Output of a DFT surrogate for possibly hypothetical materials.

Calculations on La3AuGeS7 in P-3m1 with ML-r2SCAN+rVV10 shifted to the HSE06 gap yield a direct optical absorption onset E_onset at 1 μm⁻¹ of 2.89 eV.

With ML-r2SCAN+rVV10 shifted to the HSE06 gap, we obtain for TlAu3S6 in C2/m a direct optical absorption onset E_onset at 1 μm⁻¹ of 1.61 eV.

Calculations on Cs16Mn8Br14Cl19 in C2/c with ML-r2SCAN+U+rVV10 shifted to the HSE06 gap yield a direct optical absorption onset E_onset at 1 μm⁻¹ of 4.72 eV.

With ML-r2SCAN+rVV10 shifted to the HSE06 gap, we obtain for Y2SeS2 in Ibca a direct optical absorption onset E_onset at 1 μm⁻¹ of 3.28 eV.